Task: estimate the ML-r2SCAN+rVV10 result for In2MgS2Se2 (space group P4/nmm).
Answer: hydrostatic bulk modulus 45 GPa

Q: What does ML-r²SCAN give for Li5Na2Ra2P11 (space group P21/c)?
A: The hydrostatic bulk modulus is 36 GPa.

Task: estimate the ML-r²SCAN result for In3Ru4Sc (space group Pmmm).
Answer: hydrostatic bulk modulus 174 GPa

Q: What does ML-r²SCAN give for ZnBeNd2Na2Ge2O10 (space group P-1)?
A: The hydrostatic bulk modulus is 103 GPa.

Task: estimate the ML-r²SCAN result for TaLaN2 (space group Pmmn).
Answer: hydrostatic bulk modulus 213 GPa

Q: What does ML-r²SCAN give for CaRhSb (space group Pnma)?
A: The hydrostatic bulk modulus is 88 GPa.

Q: What does ML-r²SCAN give for Li8Nb3Sc (space group Cm)?
A: The hydrostatic bulk modulus is 39 GPa.

Task: estimate the ML-r2SCAN+U result for Ti3MnO7 (space group Pnma).
Answer: hydrostatic bulk modulus 172 GPa

Q: What does ML-r²SCAN give for Ga6AgCa2 (space group C2/m)?
A: The hydrostatic bulk modulus is 61 GPa.

Task: estimate the ML-r²SCAN result for Sr2GaRh3 (space group P4/mmm).
Answer: hydrostatic bulk modulus 81 GPa

Task: estimate the ML-r²SCAN result for VBa2PO7 (space group P21).
Answer: hydrostatic bulk modulus 56 GPa

Q: What does ML-r²SCAN give for RhPdGe4 (space group P4/mmm)?
A: The hydrostatic bulk modulus is 124 GPa.